These calculated values have been blurred a little, so none is exact.

Entry for interstitial zinc diffusion in AlN (aluminium nitride) (q=0): approximate DFT (r2SCAN) upper bound on the migration barrier (in all three dimensions) = 2.31 eV.
Property: upper bound on the migration barrier (in all three dimensions); system: interstitial silver diffusion in YF3 (yttrium(III) fluoride) (Pnma, orthorhombic, q=0, unpaired electrons: 1); approximate DFT (r2SCAN) value: 0.55 eV.
If you need the upper bound on the migration barrier (in all three dimensions) for silicon-vacancy-assisted migration of silicon-site selenium in SiC (carborundum) (P6_3mc, 4H, q=-2), approximate DFT (r2SCAN) gives 5.69 eV.
The table lists the approximate DFT (r2SCAN) upper bound on the migration barrier (in all three dimensions) for interstitial cobalt diffusion in Al2O3 (aluminum(III) oxide) (C2/m, θ-phase, q=0, unpaired electrons: 1) as about 2.7 eV.
Question: For interstitial zinc diffusion in GaN (gallium mononitride) (q=+2), what is the upper bound on the migration barrier (in all three dimensions) in approximate DFT (r2SCAN)? Answer: about 0.9 eV.
For interstitial calcium diffusion in GaN (gallium mononitride) (q=+2), the approximate DFT (r2SCAN) upper bound on the migration barrier (in all three dimensions) is 1.9 eV.
Question: For Cu migration by the interstitial mechanism in HfSiO4 (I41/amd, zircon-type, charge +2, unpaired electrons: 1), what is the upper bound on the migration barrier (in all three dimensions) in approximate DFT (r2SCAN)? Answer: about 2.8 eV.
As for interstitial zirconium diffusion in SiC (carborundum) (P6_3mc, 4H, q=+4), the upper bound on the migration barrier (in all three dimensions) with approximate DFT (r2SCAN) comes out at 3.4 eV.
According to approximate DFT (r2SCAN), the upper bound on the migration barrier (in all three dimensions) for zirconium-vacancy-assisted migration of zirconium-site magnesium in ZrO2 (zirconium(IV) oxide) (P2_1/c, monoclinic, q=-6) (remark: The guest and the vacancy have formal charges of one sign, so they may repel, and be kept together only by the definition) equals about 3.31 eV.
Evaluating the upper bound on the migration barrier (in all three dimensions) for zirconium-vacancy-assisted migration of zirconium-site titanium in ZrO2 (zirconium(IV) oxide) (P2_1/c, monoclinic, q=-4) with approximate DFT (r2SCAN) gives 3.3 eV.
The approximate DFT (r2SCAN) data give the upper bound on the migration barrier (within the (0 1 0) plane) for interstitial argon diffusion in HfZrO4 (hafnium zirconate) (Pc, ordered ferroelectric, q=0) (remark: r2SCAN's barrier changed by -0.35 eV from the smaller supercell to the larger, so it may not be converged in the cell's size) as about 2.28 eV.
If approximate DFT (r2SCAN) is used for zinc-vacancy-assisted migration of zinc-site magnesium in ZnO (zinc monoxide) (q=-2), the resulting upper bound on the migration barrier (in all three dimensions) is about 1.31 eV.
For the upper bound on the migration barrier (in all three dimensions) of interstitial hydrogen diffusion in MoS2 (moly disulfide) (P6_3/mmc, bulk 2H, q=-1), approximate DFT (r2SCAN) yields 1.23 eV.
In approximate DFT (r2SCAN), the upper bound on the migration barrier (in all three dimensions) associated with interstitial silicon diffusion in Al2O3 (aluminum(III) oxide) (C2/m, θ-phase, q=+4) (remark: In r2SCAN a form with the displaced host atom further from the guest, or the host further rearranged, lies up to 0.2 eV below the lowest compact form) is about 2.47 eV.
In this work, the upper bound on the migration barrier (in all three dimensions) for interstitial hafnium diffusion in Al2O3 (aluminum(III) oxide) (C2/m, θ-phase, q=+4) (remark: The lowest form distorts the whole of the smaller supercell, so paths through it had only the larger one's lighter search; In r2SCAN a form with the displaced host atom further from the guest, or the host further rearranged, lies up to 0.3 eV below the lowest compact form) at the approximate DFT (r2SCAN) level is about 3.39 eV.
